Surrogate-model predictions

A F substitutional on S adjacent to a Te substitutional on S (F_S–Te_S) in 2H-MoS2 (P63/mmc) was studied in ML-estimated HSE06, where its complex binding energy ((F_S-Te_S)^{0} formed from F_S^{0} + Te_S^{0}, positive means attraction) equals 0.25 eV.
C on Al's site next to a vacancy of O in θ-Al2O3 (C2/m) was studied in ML-HSE06, where its complex binding energy ((C_Al-Vac_O)^{3+} formed from C_Al^{+} + Vac_O^{2+}, positive means attraction) equals 0.55 eV.